Predictions of a model fitted to DFT (not calculations):

[ML-r2SCAN with HSE06 band edges] Ca3Al3NbSi2O14 in No. 150, nitrogen substitutional on niobium (N_Nb), growth conditions giving the lowest defect formation energy (remark: further charges may be stable): defect formation energy with EF halfway between the VBM and CBM = 5.08 eV
[ML-r2SCAN+rVV10] Sn3O2S4 in No. 12: estimated band gap = 1.28 eV